Estimated by a model fitted to DFT

According to ML-estimated r2SCAN+rVV10, Cu (111)/Ca-terminated CaZrO3 (010) (remark: this method failed a lab check: a work of adhesion's change between two substrates) has an interfacial work of separation of 1.1 J m-2.
At the ML-estimated r2SCAN+rVV10 level, P6/mmm YGa2(0001) on Pbcn W2C(101) shows an interfacial work of separation of 3.5 J m-2.